Estimates, from a fitted model

Columns: ML-estimated Debye θ [K]; ML-estimated bulk modulus B [GPa]; ML-estimated highest zone-centre phonon frequency [cm⁻¹]
Ge4Cu7P is 308, 109, 315
HoNi3C is 309, 161, 603
Mg2SrAs2 is 346, 48.6, 271
YbAl is 248, 52, 231
HfTe2O8 is 458, 136, 899
Cr2.15Ir5B1.8C0.2 is 345, 307, 571
Mg0.98Li0.02 [P63/mmc] is 400, 34.6, 287
Sm2Te4O15 is 400, 117, 834
NbAl1.75Cu0.25 is 492, 147, 434
Al2Ba3S6 is 240, 40.3, 492
Ta0.4As0.6 is 334, 145, 284
orthorhombic perovskite RhSrO3 is 410, 169, 614
Nb2V2.1Ga1.9 is 400, 170, 323
Mo3As2Si3 [I4/mcm] is 516, 185, 447
W0.5Nb0.5 is 318, 238, 239
TcF4 is 291, 27.4, 700
Ti2Rh is 362, 168, 301
Ga6NbHf11Gd is 266, 116, 280
Mo4.4Al0.6Si3 is 535, 222, 507
Cs4GeTe4 is 110, 12.0, 222
Y3Mn3N is 336, 85, 453
CaSr3C4O12 is 418, 65, 1547
Nb3.47Al0.53 is 298, 175, 307
SnNi2Ca is 280, 81, 240
ZnCu2As2 is 248, 81, 242
Pt2InHf is 198, 181, 161
MnTa2Sn is 289, 171, 265
Zr0.54Sb0.84Ir0.36Se [P213] is 253, 90, 248
Mn3LaSi2 is 415, 97, 386
PrCo1.8O1.4N0.6 [I4/mmm] is 379, 140, 629
EuSO3 is 356, 83, 872
PbCu3 is 229, 98, 205